Estimated by a model fitted to DFT

With surrogate hybrid DFT (HSE06), we obtain for Ca on Ge's site next to interstitial C in rutile GeO2 (P42/mnm) (remark: shallow levels aren't counted) a trap level Et − Ev (+2/0) of 2.34 eV. With ML-predicted hybrid DFT (HSE06), we obtain for a pair made of Ga-site Y and Ga-site W (Y_Ga–W_Ga) in β-Ga2O3 (No. 12) a binding energy (W_Ga⁺² + Y_Ga⁰ -> (W_Ga-Y_Ga)⁺², energy cost of separating the pair) of 0.03 eV. With surrogate hybrid DFT (HSE06), we obtain for a pair made of a H interstitial defect and In-site Ca (H_i–Ca_In) in cubic In2O3 a binding energy (Ca_In⁰ + H_i⁺¹ -> (Ca_In-H_i)⁺¹, energy cost of separating the pair) of 0.46 eV. With ML-estimated DFT (r2SCAN), we obtain for interstitial vanadium diffusion in bulk 2H-WSe2 (No. 194) (net charge 0) a migration barrier of 1.44 eV. With surrogate hybrid DFT (HSE06), we obtain for a pair made of a H interstitial defect and Ti-site Cu (H_i–Cu_Ti) in anatase TiO2 a binding energy (neutral defects, energy cost of separating the pair) of 3.14 eV. With estimated hybrid DFT (HSE06), we obtain for a pair made of C-site As and Si-site Al (As_C–Al_Si) in 4H-SiC a binding energy (neutral defects, energy cost of separating the pair) of 3.51 eV. With surrogate hybrid DFT (HSE06), we obtain for Li on Si's site next to Sn on Si's site in α-quartz SiO2 (P3221) (remark: shallow levels aren't counted) a trap depth Ec − Et (−2/−3) of 3.46 eV. With ML-hybrid DFT (HSE06), we obtain for a pair made of Si-site Nb and Si-site Na (Nb_Si–Na_Si) in sinoite (Si2N2O) a binding energy (Na_Si⁺¹ + Nb_Si⁺¹ -> (Na_Si-Nb_Si)⁺², energy cost of separating the pair) of 0.28 eV. With ML-hybrid DFT (HSE06), we obtain for a pair made of Al-site P and O-site Cl (P_Al–Cl_O) in alpha-Al2O3 a binding energy (Cl_O⁺¹ + P_Al⁻⁴ -> (Cl_O-P_Al)⁻³, energy cost of separating the pair) of 3.1 eV. With surrogate hybrid DFT (HSE06), we obtain for a pair made of Si-site P and Ge-site N (P_Si–N_Ge) in zinc-blende Si0.5Ge0.5 (alloy in an ordered configuration) a binding energy (neutral defects, energy cost of separating the pair) of 1.54 eV. With ML-predicted hybrid DFT (HSE06), we obtain for a pair made of Mo-site Y and S-site Se (Y_Mo–Se_S) in 2H-MoS2 a binding energy (Se_S⁰ + Y_Mo⁻² -> (Se_S-Y_Mo)⁻², energy cost of separating the pair) of -0.03 eV. With estimated hybrid DFT (HSE06), we obtain for a pair made of P-site O and In-site As (O_P–As_In) in ZB InP a binding energy (neutral defects, energy cost of separating the pair) of 1.18 eV. Calculations on a pair made of a substitutional W dopant and a substitutional S dopant (W_Ge–S_Ge) in Ge-I with ML-estimated hybrid DFT (HSE06) yield a binding energy (S_Ge⁺¹ + W_Ge⁺¹ -> (S_Ge-W_Ge)⁺², energy cost of separating the pair) of 1.35 eV. Calculations on As on N's site next to interstitial N in wurtzite AlN (P63mc) with ML-estimated hybrid DFT (HSE06) (remark: shallow levels aren't counted) yield a trap level Et − Ev (0/−1) of 3 eV. Calculations on Lu on Zr's site next to N on O's site in HfZrO4 (Pc) (an ordered alloy) with ML-estimated hybrid DFT (HSE06) yield a binding energy (Lu_Zr⁻¹ + N_O⁺⁵ -> (Lu_Zr-N_O)⁺⁴, energy cost of separating the pair) of 0.99 eV. With ML-predicted hybrid DFT (HSE06), we obtain for a pair made of a C interstitial defect and a Ti-on-O antisite (C_i–Ti_O) in tetragonal SrTiO3 (remark: shallow levels aren't counted) a trap level Et − Ev (−1/−2) of 3.35 eV. With ML-estimated hybrid DFT (HSE06), we obtain for a pair made of As-site S and Ga-site K (S_As–K_Ga) in cubic GaAs (remark: shallow levels aren't counted) a trap level Et − Ev (+1/0) of 0.16 eV. Calculations on the Nb–vacancy pair moving on the Be sublattice in wurtzite BeO (No. 186) (singly positive) with ML-predicted DFT (r2SCAN) yield a migration barrier of 2.72 eV. With surrogate DFT (r2SCAN), we obtain for interstitial P diffusion in cuprite Cu2O (No. 224) (net charge +5) a migration barrier of 1.53 eV. Calculations on a pair made of a Na interstitial defect and a Na interstitial defect (Na_i–Na_i) in diamond cubic Si with ML-hybrid DFT (HSE06) yield a binding energy (Na_i⁺¹ + Na_i⁺¹ -> (Na_i-Na_i)⁺², energy cost of separating the pair) of -0.36 eV. Calculations on Si on B's site next to Ti on B's site in h-BN (P63/mmc) with estimated hybrid DFT (HSE06) (remark: shallow levels aren't counted) yield a trap level Et − Ev (+1/0) of 3 eV. Calculations on a pair made of a K interstitial defect and a substitutional Be dopant (K_i–Be_C) in diamond (C) with surrogate hybrid DFT (HSE06) yield a binding energy (Be_C⁻² + K_i⁺¹ -> (Be_C-K_i)⁻¹, energy cost of separating the pair) of 3.01 eV. Calculations on Mg on Zn's site next to interstitial Cu in ZnTe (F-43m) with surrogate hybrid DFT (HSE06) (remark: shallow levels aren't counted) yield a trap level Et − Ev (+1/−1) of 1.94 eV. Calculations on a pair made of a native O interstitial and a native La interstitial (O_i–La_i) in hexagonal La2O3 with ML-estimated hybrid DFT (HSE06) yield a binding energy (La_i⁺³ + O_i⁰ -> (La_i-O_i)⁺³, energy cost of separating the pair) of 0.17 eV. With surrogate hybrid DFT (HSE06), we obtain for a pair made of a Cr interstitial defect and O-site C (Cr_i–C_O) in monoclinic HfO2 a binding energy (C_O⁰ + Cr_i⁺¹ -> (C_O-Cr_i)⁺¹, energy cost of separating the pair) of 2.52 eV. Calculations on a pair made of a Cr interstitial defect and Sn-site Li (Cr_i–Li_Sn) in cassiterite (SnO2) with ML-estimated hybrid DFT (HSE06) (remark: shallow levels aren't counted) yield a trap level Et − Ev (+2/+1) of 0.26 eV. With ML-predicted hybrid DFT (HSE06), we obtain for Zn on Cd's site next to interstitial N in zinc-blende CdTe (F-43m) a binding energy (Zn_Cd⁰ + N_i⁺¹ -> (Zn_Cd-N_i)⁺¹, energy cost of separating the pair) of 0.27 eV. Calculations on a pair made of a vanadium interstitial defect and O-site Si in C-type Sc2O3 with estimated hybrid DFT (HSE06) (remark: shallow levels aren't counted) yield a trap level Et − Ev (+1/0) of 3.6 eV. With surrogate hybrid DFT (HSE06), we obtain for a pair made of a Fe interstitial defect and Al-site Ti (Fe_i–Ti_Al) in rhombohedral perovskite LaAlO3 a binding energy (Ti_Al⁰ + Fe_i⁰ -> (Ti_Al-Fe_i)⁰, energy cost of separating the pair) of 0.34 eV. With surrogate hybrid DFT (HSE06), we obtain for a pair made of Ga-site Mg and In-site Be (Mg_Ga–Be_In) in CuAu-I ordered In0.5Ga0.5As (alloy in an ordered configuration) a binding energy (Fermi energy at the conduction band edge, energy cost of separating the pair) of -0.19 eV. Calculations on Ge on Ga's site next to interstitial H in zinc-blende GaSb (F-43m) with estimated hybrid DFT (HSE06) yield a binding energy (Ge_Ga⁺¹ + H_i⁻¹ -> (Ge_Ga-H_i)⁰, energy cost of separating the pair) of 0.61 eV. With surrogate hybrid DFT (HSE06), we obtain for a pair made of Ga-site Nb and Ga-site B (Nb_Ga–B_Ga) in wurtzite GaN (No. 186) a binding energy (B_Ga⁰ + Nb_Ga⁰ -> (B_Ga-Nb_Ga)⁰, energy cost of separating the pair) of 0.3 eV.